These calculated values have been blurred a little, so none is exact

crystal & symmetry & case & functional & remark & result \\
\hline
c-indium sesquioxide & - & Zn$_{\mathrm{In}}$–Sn$_{\mathrm{In}}$ pair & approximate hybrid DFT (HSE06) & - & binding energy E$_b$ for Fermi energy at the conduction band edge (positive means attraction) 0.23 eV \\
A-lanthanum(III) oxide & - & Si$_{\mathrm{La}}$–Al$_{\mathrm{La}}$ pair & approximate hybrid DFT (HSE06) & - & binding energy E$_b$ for Al$_{\mathrm{La}}^{+}$ + Si$_{\mathrm{La}}^{+}$ ⇌ (Al$_{\mathrm{La}}$–Si$_{\mathrm{La}}$)$^{2+}$ (positive means attraction) -0.38 eV \\
elemental silicon & - & O$_{\mathrm{i}}$–P$_{\mathrm{Si}}$ pair & approximate hybrid DFT (HSE06) & - & binding energy E$_b$ for neutral defects (positive means attraction) -0.05 eV \\
monoclinic gallia & - & F$_{\mathrm{O}}$–C$_{\mathrm{O}}$ pair & approximate hybrid DFT (HSE06) & C_O–F_O(+5) may not be converged & binding energy E$_b$ for C$_{\mathrm{O}}^{4+}$ + F$_{\mathrm{O}}^{+}$ ⇌ (C$_{\mathrm{O}}$–F$_{\mathrm{O}}$)$^{5+}$ (positive means attraction) -1.1 eV \\
rutile germanium oxide & P4$_2$/mnm & N$_{\mathrm{O}}$–As$_{\mathrm{Ge}}$ pair & approximate hybrid DFT (HSE06) & As_Ge–N_O(+4) has rearranged away from the named sites; As_Ge–N_O(+4) may not be converged & binding energy E$_b$ for As$_{\mathrm{Ge}}^{+}$ + N$_{\mathrm{O}}^{3+}$ ⇌ (As$_{\mathrm{Ge}}$–N$_{\mathrm{O}}$)$^{4+}$ (positive means attraction) -0.63 eV \\
polar orthorhombic hafnium dioxide & Pca2$_1$ & V$_{\mathrm{O}}$–Al$_{\mathrm{Hf}}$ pair & approximate hybrid DFT (HSE06) & - & binding energy E$_b$ for Al$_{\mathrm{Hf}}^{-}$ + V$_{\mathrm{O}}^{0}$ ⇌ (Al$_{\mathrm{Hf}}$–V$_{\mathrm{O}}$)$^{-}$ (positive means attraction) 0.28 eV \\
4H-carborundum & - & Ti$_{\mathrm{Si}}$–Be$_{\mathrm{Si}}$ pair & approximate hybrid DFT (HSE06) & - & binding energy E$_b$ for Fermi energy at the conduction band edge (positive means attraction) 0.3 eV \\
cadmium(II) telluride & - & In$_{\mathrm{Cd}}$–In$_{\mathrm{Cd}}$ pair & approximate hybrid DFT (HSE06) & - & binding energy E$_b$ for In$_{\mathrm{Cd}}^{+}$ + In$_{\mathrm{Cd}}^{+}$ + 2 e⁻ ⇌ (In$_{\mathrm{Cd}}$–In$_{\mathrm{Cd}}$)$^{0}$ (positive means attraction) -0.73 eV \\
carbon & Fd-3m & H$_{\mathrm{i}}$–V$_{\mathrm{C}}$ pair & approximate hybrid DFT (HSE06) & - & binding energy E$_b$ for V$_{\mathrm{C}}^{-}$ + H$_{\mathrm{i}}^{-}$ ⇌ (V$_{\mathrm{C}}$–H$_{\mathrm{i}}$)$^{2-}$ (positive means attraction) 5.16 eV \\
α-quartz silicon(IV) oxide & - & Na$_{\mathrm{i}}$–Al$_{\mathrm{Si}}$ pair & approximate hybrid DFT (HSE06) & the host may rearrange around Al_Si–Na_i(-2); some electrons of Al_Si–Na_i(-2) may be the host's own; the host may rearrange around Na_i(-1) & binding energy E$_b$ for Al$_{\mathrm{Si}}^{-}$ + Na$_{\mathrm{i}}^{-}$ ⇌ (Al$_{\mathrm{Si}}$–Na$_{\mathrm{i}}$)$^{2-}$ (positive means attraction) -0.64 eV \\
zircon (ZrSiO$_4$) & - & V$_{\mathrm{O}}$–V$_{\mathrm{O}}$ pair & approximate hybrid DFT (HSE06) & - & binding energy E$_b$ for V$_{\mathrm{O}}^{-}$ + V$_{\mathrm{O}}^{-}$ ⇌ (V$_{\mathrm{O}}$–V$_{\mathrm{O}}$)$^{2-}$ (positive means attraction) 0.28 eV \\
zinc-blende GaAs & F-43m & Si on As's site next to Te on As's site & approximate hybrid DFT (HSE06) & - & binding energy E$_b$ for Fermi energy at the conduction band edge (positive means attraction) 0.54 eV \\
α-aluminium oxide & - & H$_{\mathrm{i}}$–Mg$_{\mathrm{Al}}$ pair & approximate hybrid DFT (HSE06) & - & binding energy E$_b$ for Fermi energy at the conduction band edge (positive means attraction) -0.4 eV \\
cubic yttrium(III) oxide & - & Zr$_{\mathrm{Y}}$–Ge$_{\mathrm{Y}}$ pair & approximate hybrid DFT (HSE06) & some electrons of Ge_Y(-3) may be the host's own & binding energy E$_b$ for Fermi energy at the conduction band edge (positive means attraction) 0.82 eV \\
hafnium zirconate & Pc & W$_{\mathrm{Hf}}$–Mg$_{\mathrm{Hf}}$ pair, ordered arrangement of the alloy atoms & approximate hybrid DFT (HSE06) & the host may rearrange around Mg_Hf(0) & binding energy E$_b$ for neutral defects (positive means attraction) 5.13 eV \\
gallium mononitride & - & P$_{\mathrm{N}}$–Be$_{\mathrm{Ga}}$ pair & approximate hybrid DFT (HSE06) & Be_Ga–P_N(+5) can rearrange into a lower defect; Be_Ga–P_N(+5) has rearranged away from the named sites; Be_Ga–P_N(+5) may not be converged; Be_Ga–P_N can rearrange into a lower defect & binding energy E$_b$ for Be$_{\mathrm{Ga}}^{0}$ + P$_{\mathrm{N}}^{+}$ + 4 h⁺ ⇌ (Be$_{\mathrm{Ga}}$–P$_{\mathrm{N}}$)$^{5+}$ (positive means attraction) 3.2 eV \\